Surrogate-model predictions

ML-predicted DFT-HSE06 predicts that the Sc_Zr–Cu_Zr pair in monoclinic ZrO2 has a pairing energy (neutral defects, positive means attraction) of 0.91 eV.
ML-DFT-HSE06 gives the K_i–Re_C pair in 3C-SiC a pairing energy (Re_C^{0} + K_i^{+} ⇌ (Re_C–K_i)^{+}, positive means attraction) of 0.48 eV.
ML-predicted DFT-HSE06 predicts that the V_B–Mg_B pair in h-BN (P6_3/mmc, #194) (remark: shallow levels aren't counted) has a (2−/−) thermodynamic transition level above the valence band edge of 3.75 eV.
estimated DFT-HSE06 predicts that the Cu_i–Se_O pair in monoclinic HfO2 (remark: shallow levels aren't counted) has a (−/+) thermodynamic transition level below the conduction band edge of 0.96 eV.
surrogate DFT-HSE06 gives the La_In–La_In pair in InP a pairing energy (neutral defects, positive means attraction) of -0.07 eV.
ML-predicted DFT-HSE06 predicts that the Cu_Si–Al_Hf pair in hafnon (HfSiO4) has a pairing energy (Al_Hf^{0} + Cu_Si^{+} ⇌ (Al_Hf–Cu_Si)^{+}, positive means attraction) of 0.96 eV.
ML-DFT-HSE06 predicts that the Li_i–Ge_In pair in c-In2O3 has a pairing energy (Ge_In^{+} + Li_i^{+} ⇌ (Ge_In–Li_i)^{2+}, positive means attraction) of -0.17 eV.
ML-predicted DFT-HSE06 gives Na on Ge's site next to interstitial H in zinc-blende SiGe (F-43m) (an ordered alloy) (remark: shallow levels aren't counted) a (2−/−) thermodynamic transition level above the valence band edge of 0.92 eV.